Surrogate-model predictions.

SnB$_{4}$O$_{7}$ [Cc, #9] | ML-hybrid DFT (HSE06) | predicted band gap 4.7 eV
MoNi$_{4}$ deposited on GaN(0001) | ML-DFT (r2SCAN) | interfacial energy γ 2.1 J/m²
amorphous Sn58Si22P20 oxide | ML-r2SCAN+rVV10 (remark: a learned potential made the glass) | volumetric mass density 4.6 g/cm^3
GeSe [Pnma, #62], antimony at the germanium position (Sb$_{\mathrm{Ge}}$) | ML-r2SCAN+rVV10 with HSE06 band edges (remark: further charges may be stable) | acceptor level (0/1−) above E$_{v}$ 1.1 eV
F in the Al matrix (T = 400 K) | ML-DFT (r2SCAN) | grain boundary segregation free energy -0.8 eV
amorphous Al65Sc25Co10 oxide | ML-r2SCAN with HSE06's shift (remark: a learned potential made the glass; this method failed a lab check) | predicted Tauc optical gap 4.7 eV
Hf$_{17.3}$Al$_{7.5}$Nb$_{6.5}$La$_{2.7}$O$_{66}$ glass | ML-r2SCAN with HSE06's shift (remark: a learned potential made the glass; this method failed a lab check) | predicted Tauc optical gap 4.5 eV
Pbcn MgTe2O5(110) on C2/c Lu2SiO5(20-1) | ML-r2SCAN+rVV10 with HSE06 band edges | VBO (film − the substrate) 1.6 eV
ZnTiWO$_{6}$ [Pmn2$_{1}$, #31], at a temperature of 300 K | ML-DFT (r2SCAN) | κ$_{L}$ (isotopically pure) 3.2 W/mK
amorphous Ga55Ta45 oxide | ML-DFT (r2SCAN) (remark: a learned potential made the glass) | static relative permittivity 13
FeSn16Ge8Ru7 [R3m] | ML-DFT (r2SCAN) | bare plasma frequency ω$_{pl}$ 1.6 eV
Sr$_{6}$La$_{6}$Zn$_{11}$Ga$_{8}$Rh$_{6}$ [R3m, #160] | ML-DFT (r2SCAN) | heat of formation -0.6 eV/atom